ML estimates

compound	theory	result
film of GeSe(001) on CsBr(110), lattice match 2	ML-r2SCAN+rVV10 with HSE06 band edges	E_v(GeSe) - E_v(CsBr) 1.76 eV
film of Sr4P2O(101) on monoclinic Ga2O3(100)	ML-r2SCAN+rVV10 with HSE06 band edges	E_v(Sr4P2O) - E_v(Ga2O3) 3.47 eV
film of CoAsS(010) on Ca2Si(001)	ML-r2SCAN+rVV10 with HSE06 band edges	E_v(CoAsS) - E_v(Ca2Si) -0.91 eV
film of MoSe2(0001) on YCuS2(101)	ML-r2SCAN+rVV10 with HSE06 band edges	E_v(MoSe2) - E_v(YCuS2) 0.27 eV